Surrogate-model predictions

1. LaSe(100) (Fm-3m) on BeO(10-10) (P6<sub>3</sub>mc): ML-estimated r²SCAN+rVV10 (remark: this method failed a lab check: work of separation) work of separation 1.23 J/m²
2. Y<sub>4</sub>C<sub>5</sub>(010) (Pbam) on Sb(01-15) (R-3m): ML-estimated r²SCAN+rVV10 work of separation 1.36 J/m²
3. MoN(10−11) (δ-MoN type) with a Mg(0001) overlayer: ML-estimated r²SCAN+rVV10 (remark: this method has passed no lab check, and failed one on pairs that react) work of separation 2.39 J/m²
4. InPO<sub>4</sub>(011) (Cmcm) on AgTcO<sub>4</sub>(001) (I4<sub>1</sub>/a): ML-estimated r²SCAN+rVV10 work of separation 0.89 J/m²
5. P4/nmm ZrSiS(001) on R-3m PdCoO2(0001): ML-estimated r²SCAN+rVV10 work of separation 2.86 J/m²
6. Zr<sub>3</sub>Al<sub>3</sub>C<sub>5</sub>(0001) (P6<sub>3</sub>/mmc) on YB<sub>6</sub>(111) (Pm-3m): ML-estimated r²SCAN+rVV10 work of separation 2.15 J/m²
7. Cd(0001) (P6<sub>3</sub>/mmc) on InN(10-10) (P6<sub>3</sub>mc): ML-estimated r²SCAN+rVV10 (remark: this method failed a lab check: work of separation) work of separation 1.27 J/m²
8. Ti<sub>3</sub>O(10-10) (P-31c) on CdP<sub>2</sub>(010) (Pna2<sub>1</sub>): ML-estimated r²SCAN+rVV10 (remark: this method failed a lab check: work of separation) work of separation 2.73 J/m²
9. Ba<sub>3</sub>As<sub>2</sub>O<sub>8</sub>(0001) (R-3m) on IrF<sub>3</sub>(0001) (R-3c): ML-estimated r²SCAN+rVV10 work of separation 1.34 J/m²
10. Pm-3m ZrRu(100) on P63/mmc Zr2InN(0001): ML-estimated r²SCAN+rVV10 work of separation 4.89 J/m²
11. RuAl(100) (Pm-3m) on CuFeO<sub>2</sub>(01-12) (R-3m): ML-estimated r²SCAN+rVV10 (remark: this method failed a lab check: work of separation) work of separation 2.62 J/m²
12. Fm-3m Pt(100) on I-42d AgGaS2(101): ML-estimated r²SCAN+rVV10 (remark: this method failed a lab check: work of separation) work of separation 2.14 J/m²